Approximate values: calculated results with some random noise added.

With the approximate DFT-r2SCAN functional, the E_bind (positive if bound) for C_N⁰ + Si_B⁺ ⇌ (C_N-Si_B)⁺ for substitutional carbon on the nitrogen site next to substitutional silicon on the boron site in BN (#216) works out to -0.1 eV.
Our approximate DFT-HSE06 estimate of the E_bind (positive if bound) for Fermi energy at the valence band edge for Nb on W's site next to P on Se's site in 2H-WSe2 (P63/mmc) is about 0.1 eV.
For substitutional calcium on the yttrium site next to substitutional nitrogen on the oxygen site in C-type Y₂O₃, approximate PBE0 gives the E_bind (positive if bound) for Ca_Y⁻ + N_O²⁺ ⇌ (Ca_Y-N_O)⁺ as 0.9 eV.
Result for substitutional scandium on the silicon site next to the carbon self-interstitial in 4H-SiC (remark: Sc_Si–C_i(+3) can rearrange into a lower defect; Sc_Si–C_i(+3) may not be converged), approximate DFT-HSE06 level, E_bind (positive if bound) for Sc_Si⁰ + Cᵢ²⁺ + h⁺ ⇌ (Sc_Si-Cᵢ)³⁺: about 1.4 eV.
For the E_bind (positive if bound) for Sn_Hf⁰ + Nᵢ⁺ ⇌ (Sn_Hf-Nᵢ)⁺ of substitutional tin on the hafnium site next to nitrogen in an interstitial position in monoclinic HfO₂ (remark: N_i can rearrange into a lower defect), approximate DFT-HSE06 yields about -0.3 eV.
With exchange and correlation described by approximate DFT-r2SCAN, the E_bind (positive if bound) for F_O⁺ + P_Si⁺ ⇌ (F_O-P_Si)²⁺ for F on O's site next to P on Si's site in HfSiO4 (I41/amd) is -1.0 eV.
With approximate DFT-HSE06, the E_bind (positive if bound) for Fermi energy at mid-gap for F on O's site next to Si on In's site in bixbyite In2O3 (Ia-3) is about -0.32 eV.
What does approximate DFT-HSE06 give for the E_bind (positive if bound) for B_N⁻ + B_N⁻ ⇌ (B_N-B_N)²⁻ of B on N's site next to B on N's site in h-BN (P63/mmc)? about 1.11 eV.
Modelling substitutional hafnium on the indium site next to substitutional zinc on the indium site in bixbyite In₂O₃ (#206) with approximate DFT-HSE06, one finds that the E_bind (positive if bound) for Fermi energy at the conduction band edge is about 0.53 eV.
This section concerns Ge on Al's site next to La on Al's site in alpha-Al2O3 (R-3c), whose E_bind (positive if bound) for Ge_Al⁻ + La_Al⁰ ⇌ (Ge_Al-La_Al)⁻ in approximate DFT-r2SCAN is 0.08 eV.
